Estimates, from a fitted model

# ML-estimated work function [electron volts]; ML-estimated formation enthalpy [eV/atom]; ML-estimated melting point [K]; ML-estimated θ_D [kelvin]; ML-estimated linear thermal expansion coefficient [ppm/K]
magnesium palladium oxide Mg$_{2}$PdO$_{4}$ = 5.7 -2.04 1802 550 8.5
zinc tin nitride Zn$_{0.94}$Sn$_{1.06}$N$_{2}$ = 4.9 -0.15 1631 450 5.3
SmS2 (P4/nmm) = 4.8 -1.99 1870 310 13.7
strontium barium tantalum oxide Sr$_{0.8}$Ba$_{0.2}$Ta$_{2}$O$_{6}$ = 4.2 -3.23 2174 420 7.1
intermetallic Yb$_{2}$InAg$_{3}$W = 3.6 -0.20 1175 180 15.5
Ge0.3Te0.7 = 4.7 -0.11 758 170 16.9
potassium calcium phosphide KCaP (P4/nmm) = 2.8 -0.97 1362 290 21.2